Compound	Symmetry	Theory	VLT (10 nm film) [%]
La₂Ir₃AuSb₄	P4̄m2, No. 115	ML-r²SCAN	33.0
Ti₈CP₄	R3̄m, No. 166	ML-r²SCAN	24.5
RbAmSe₄	P4/nbm, No. 125	ML-r2SCAN+rVV10	74.3
La₃Sn₇Au₁₁	Amm2, No. 38	ML-r²SCAN	21.8
CaLa₂Cu₈Ag	P1, No. 1	ML-r²SCAN	30.4
Ta₅MnIr₄	P4/mmm, No. 123	ML-r²SCAN	18.5
Al₄Pt₃Ga₁₆	P4/mmm, No. 123	ML-r²SCAN	10.1
PtSbS	P3̄, No. 147	ML-r2SCAN+rVV10	30.1